| Formula | Space group | Functional | Remark | Result |
|---|---|---|---|---|
| non-crystalline Ga₃₄As₁₃Te₇Se₄₆ (at.%) | - | ML-HSE | a learned potential made the glass | predicted electronic band gap ignoring tail states 2.2 eV |
| Ca₂HgSe₃ | #15 | ML-r²SCAN | - | r2SCAN electronic dielectric constant 7.3 |
| Hf₃La₂Mn | #65 | ML-r²SCAN | - | bulk modulus K 55 GPa |
| BiNbSe | #166 | ML-r2SCAN, quasi-harmonic to first order | - | average linear CTE at 300 K (r2SCAN) 13 ×10⁻⁶ K⁻¹ |